{"formula": "C17H18O3", "sg": "No. 2", "xc": "ML-r²SCAN+rVV10", "bulk modulus [GPa]": 12.2}
{"formula": "ordered YSe0.5S0.5", "sg": "No. 8", "xc": "ML-DFT-r2SCAN", "bulk modulus [GPa]": 84}
{"formula": "As9Bi2Te6", "sg": "No. 164", "xc": "ML-r²SCAN+rVV10", "bulk modulus [GPa]": 35.4}
{"formula": "Rh10V2Al6Mn5Mg", "sg": "No. 65", "xc": "ML-DFT-r2SCAN", "bulk modulus [GPa]": 175}
{"formula": "SrPF", "sg": "No. 63", "xc": "ML-DFT-r2SCAN", "bulk modulus [GPa]": 61}
{"formula": "Cr4Mn4GeTeS16", "sg": "No. 166", "xc": "ML-DFT-r2SCAN", "bulk modulus [GPa]": 57}
{"formula": "AuPd2InBa6O6", "sg": "No. 187", "xc": "ML-r²SCAN+rVV10", "bulk modulus [GPa]": 74}
{"formula": "TlLaMo2O8 (thallium lanthanum molybdenum oxide)", "sg": "No. 82", "xc": "ML-DFT-r2SCAN", "bulk modulus [GPa]": 73}
{"formula": "Y2FeCo3Ge4 (yttrium iron cobalt germanide)", "sg": "No. 115", "xc": "ML-DFT-r2SCAN", "bulk modulus [GPa]": 118}
{"formula": "Nb3WC4 (niobium tungsten carbide)", "sg": "No. 221", "xc": "ML-DFT-r2SCAN", "bulk modulus [GPa]": 332}
{"formula": "Ni3Ga6Nb24Ta2Sr", "sg": "No. 47", "xc": "ML-DFT-r2SCAN", "bulk modulus [GPa]": 153}
{"formula": "BaCa2F6 (barium calcium fluoride)", "sg": "No. 162", "xc": "ML-r²SCAN+U", "bulk modulus [GPa]": 54}
{"formula": "Ti-Cr-Co-W compound Ti4Cr3CoW8", "sg": "No. 174", "xc": "ML-DFT-r2SCAN", "bulk modulus [GPa]": 237}
{"formula": "Sc2ZnNiPd2", "sg": "P-1", "xc": "ML-DFT-r2SCAN", "bulk modulus [GPa]": 124}
{"formula": "K3SbO4", "sg": "No. 121", "xc": "ML-DFT-r2SCAN", "bulk modulus [GPa]": 34.0}
{"formula": "Ni4PdF12 (nickel palladium fluoride)", "sg": "No. 2", "xc": "ML-r²SCAN+U", "bulk modulus [GPa]": 74}